Crystal & Symmetry & System & Method & Remark & Result \\
\hline
Ca₅MnO₆ & #12 & - & ML-r2SCAN+U & without LO-TO splitting & highest optical phonon frequency at Γ 492 cm⁻¹ \\
non-crystalline arsenic-antimony-tellurium-selenium (10 at.% As, 46 at.% Sb, 26 at.% Te and 18 at.% Se) & - & - & ML-r2SCAN+D3 & a learned potential made the glass & estimated band gap E_g excluding band-tail states 1.0 eV \\
non-crystalline Si₂₃.₃Sr₁₈.₃O₄₅.₆N₁₂.₉ & - & - & ML-r²SCAN & a learned potential made the glass & estimated band gap including tail states 3.3 eV \\
NaLi3Cu4S4 & P1 & - & ML-r2SCAN+D4 & - & B_0 60 GPa \\
Hf₂Ni₆Ga₅ & #200 & - & ML-r²SCAN & - & B_0 169 GPa \\
amorphous SiO2/HfO2 with an oxide layer of 75% Lu and 25% U & - & - & ML-r²SCAN & a learned potential made the glass; this method failed a lab check; the HfO2 is largely crystalline & threshold-voltage change (ΔV_TH) -0.14 V \\
Ni(111)/monolayer WSi₂N₄ contact & - & - & ML-r2SCAN+rVV10 with HSE06 band edges & this method failed a lab check & Schottky barrier Φ_n 0.8 eV \\
CrV₅(PO₄)₆ & #1 & - & ML-r2SCAN+U & - & shear elastic modulus 56 GPa \\
cubic Rb₂Se(111)/hexagonal ZnS(101̄0) stack, fit 3 & - & - & ML-r2SCAN+rVV10 & this method failed a lab check & ideal work of separation 0.4 J/m^2 \\
Cu & #229 & dilute Ga impurity & ML-r²SCAN & - & heat of solution with respect to the pure elemental solute -0.4 eV \\
CaLa₂O₄ & #14 & - & ML-DD-r2SCANH & - & estimated band gap 6.1 eV \\
bilayer CoBr & - & - & ML-r2SCAN+rVV10 & this method failed a lab check & W_sep 0.25 J/m^2 \\